Estimates, from a fitted model

Columns: ML-estimated band gap [eV]; ML-estimated highest phonon frequency [cm⁻¹]; ML-estimated static dielectric constant; ML-estimated thermal conductivity [W/(m K)]
Bi3BS0.75W0.25O9 3.28, 1328, 30.5, 1.17
CsCuTe3Sn 0.56, 204, 13.7, 0.57
HoBiS2O 1.05, 481, 67, 1.87
In0.5P0.9Al0.5As0.1 2.25, 431, 11.0, 9.8
Cs2DyAg3Te3.95O0.05 1.51, 193, 11.3, 0.371
Li4CaN2 2.16, 679, 11.5, 4.60
CrB0.95Nd0.05O3 3.30, 1261, 8.9, 13.1
sulfur tetrabromide 2.40, 414, 5.6, 0.98